Estimates from a network trained on simulations (not simulated directly):

When Li2SnSeS2 in Cc is calculated with ML-GW (G0W0@HSE06), the predicted electronic band gap is 3.90 eV.

We ran ML-HSE06 on Cu18Cd11Sn9AsHS39 in P1 and found that its predicted electronic band gap is 1.14 eV.